Estimates only: a machine-learned model predicted what each named method would give, and no value below is a calculation or measurement. Some random noise has been added.

Density functional theory with ML-estimated r2SCAN puts the segregation energy (negative when the best interface site is more stable than a site inside the semiconductor) for the Be_Si substitutional defect at an interface site in the a-Zr0.6Tm0.4O1.54N0.17/Si(001) stack (remark: an idealized interface; a learned potential made the glass) at -0.4 eV.
For the Sb-on-Ge substitution at the Ge(001) face beneath a layer of Bi (remark: an idealized interface), ML-estimated r2SCAN gives the interfacial segregation energy as about -0.64 eV.
Next is Al on a host lattice site at the interface between YIn and Ge(110) (remark: an idealized interface), where ML-estimated r2SCAN puts the solute segregation energy (energy with the dopant at its preferred interface site less that with it in the semiconductor) at -0.9 eV.
With exchange and correlation described by ML-estimated r2SCAN, the dopant segregation energy (positive if the dopant prefers the semiconductor interior to every interface site) for the Ni interstitial at the Si(001) face beneath a layer of NiGe (remark: an idealized interface) is about -1.4 eV.
System: a single Bi atom replacing Si at the boundary between SiGe(001) and a film of alpha-FeSi2 (remark: an idealized interface); functional: ML-estimated r2SCAN; segregation energy: -1.02 eV.
Method: ML-estimated r2SCAN; property: interface segregation energy (referenced to the dopant inside the semiconductor, negative if the best interface site attracts it); structure: the Ru_i defect at the interface of Ge(001) with an overlayer of Li (bcc) (remark: an idealized interface); value: -1.3 eV.
With ML-estimated r2SCAN, the segregation energy (best interface site versus semiconductor bulk, negative values favour pile-up) for a single P atom replacing Si at the junction of Mo and Si(001) (remark: an idealized interface) is -0.6 eV.
Method: ML-estimated r2SCAN; property: best-site segregation energy; structure: an interface between LaGa2 and Si(001) containing Bi substituting for Si (remark: an idealized interface); value: -1.4 eV.
The dopant segregation energy (positive if the dopant prefers the semiconductor interior to every interface site) obtained with ML-estimated r2SCAN for Mg on the Ge sublattice sitting between the PdIn film and the Ge(001) surface (remark: an idealized interface) is about -2.1 eV.
The entry for a single C interstitial at the interface that Si(001) forms with Sb (arsenic type) (remark: an idealized interface) records the ML-estimated r2SCAN segregation energy (minimum dopant energy over interface sites minus its energy within the semiconductor) as -0.74 eV.
ML-estimated r2SCAN puts the dopant segregation energy for an interface between Hf3Si2 (U3Si2 type) and Si(001) containing a single Be atom replacing Si (remark: an idealized interface) at about -2.36 eV.
